{"compound": "gallium-germanium-arsenic-sulfur glass (6 at.% Ga, 13 at.% Ge, 18 at.% As and 63 at.% S)", "method": "an ML model of a learned potential", "density (d) [g/cm3]": 2.8}